Rough figures, taken from calculations and perturbed at random

α-quartz SiO2 (space group P3221, No. 154), defect pair of interstitial O and Sn incorporated on the Si sublattice (O(i)–Sn(Si)) by approximate HSE06 (remark: the host may rearrange around Sn_Si–O_i(-1)) => E(-1/-2) - E_VBM 4.26 eV